Estimated by a model fitted to DFT

* tetragonal barium orthoplumbate (110) deposited on skutterudite iridium triarsenide (110): ML-r2SCAN+rVV10 separation work 1.47 J m⁻²
* cubic ZrRu(110) deposited on C54 RuAl$_2$(001): ML-r2SCAN+rVV10 (remark: this method failed a lab check: work of separation) separation work 3.84 J m⁻²
* rhenium(0001) on a strontium oxide (001) (rock salt structure) substrate: ML-r2SCAN+rVV10 (remark: this method failed a lab check: a work of adhesion's change between two substrates) ideal work of separation (W$_{sep}$) 1.01 J m⁻²
* hexagonal NbAu$_2$(10$\bar{1}$0) deposited on orthorhombic nickel monosilicide (001): ML-r2SCAN+rVV10 separation work 3.88 J m⁻²
* P63/mmc Hf(10-10) on I4/mcm RbN3(101): ML-r2SCAN+rVV10 (remark: this method failed a lab check: work of separation) separation work 1.72 J m⁻²
* tetragonal iron platinum (001) deposited on orthorhombic nickel germanide (001): ML-r2SCAN+rVV10 separation work 3.28 J m⁻²
* hexagonal YCu$_5$(0001) deposited on cubic LaMg(111): ML-r2SCAN+rVV10 separation work 2.54 J m⁻²
* olivine-type beryllium aluminate (101) deposited on cubic antiperovskite K$_3$OI(100): ML-r2SCAN+rVV10 separation work 1.94 J m⁻²
* trigonal Co$_2$AlSi$_2$(0001) deposited on hexagonal ZrNi$_3$(0001): ML-r2SCAN+rVV10 separation work 3.77 J m⁻²
* R-3c Ni3C(01-12) on Pm-3m MgAu(110): ML-r2SCAN+rVV10 separation work 3.07 J m⁻²
* tetragonal Y$_2$BiO$_2$(001) deposited on orthorhombic Bi$_2$GeO$_5$(100): ML-r2SCAN+rVV10 (remark: this method failed a lab check: work of separation) separation work 2.99 J m⁻²
* tetragonal CuAu(110) deposited on hexagonal Zr$_5$Al$_3$C(10$\bar{1}$0): ML-r2SCAN+rVV10 separation work 3.34 J m⁻²